{"compound": "K2AgTaO4", "space_group": "P4/mmm", "system": "(211) surface", "method": "ML-DFT (r2SCAN)", "IP [eV]": 3.87}
{"compound": "(11-1)-oriented MgMoO4 surface", "space_group": "P2/c", "method": "ML-r2SCAN+rVV10", "IP [eV]": 7.75}
{"compound": "(001)-oriented BaSr2WN4 surface", "space_group": "Pbca", "method": "ML-DFT (r2SCAN)", "IP [eV]": 2.51}
{"compound": "Ac2(CN2)3", "space_group": "C2/m", "system": "(100) surface", "method": "ML-DFT (r2SCAN)", "IP [eV]": 5.14}
{"compound": "(11-20)-oriented CaZnMnN2 surface", "space_group": "P3m1", "method": "ML-DFT (r2SCAN)", "IP [eV]": 3.35}
{"compound": "(0001)-oriented ScRe3Si6 surface", "space_group": "P6_322", "method": "ML-DFT (r2SCAN)", "IP [eV]": 3.95}
{"compound": "(010)-oriented NaSn2I4Br surface", "space_group": "P2_1/c", "method": "ML-DFT (r2SCAN)", "IP [eV]": 6.18}
{"compound": "(100)-oriented Sr3H5Br surface", "space_group": "Cmcm", "method": "ML-DFT (r2SCAN)", "IP [eV]": 4.74}
{"compound": "(001)-oriented SrZrAl2B2O9 surface", "space_group": "C2/c", "method": "ML-DFT (r2SCAN)", "IP [eV]": 6.05}
{"compound": "(010)-oriented BaCd2O3 surface", "space_group": "Imm2", "method": "ML-DFT (r2SCAN)", "IP [eV]": 4.84}
{"compound": "(410)-oriented SrPoO3 surface", "space_group": "Pnma", "method": "ML-DFT (r2SCAN)", "IP [eV]": 4.98}
{"compound": "YHfTaO6", "space_group": "P312", "system": "(0001) surface", "method": "ML-DFT (r2SCAN)", "IP [eV]": 6.25}
{"compound": "(0001)-oriented Be5TiN4 surface", "space_group": "P6_3/mmc", "method": "ML-DFT (r2SCAN)", "IP [eV]": 3.01}
{"compound": "(110)-oriented ZnGe2O5 surface", "space_group": "P-1", "method": "ML-DFT (r2SCAN)", "IP [eV]": 7.50}
{"compound": "Ca3TaSi2B3O14", "space_group": "P321", "system": "(03-32) surface", "method": "ML-r2SCAN+U", "IP [eV]": 6.66}
{"compound": "(100)-oriented K3CdBr2F3 surface", "space_group": "C2/m", "method": "ML-r2SCAN+rVV10", "IP [eV]": 6.13}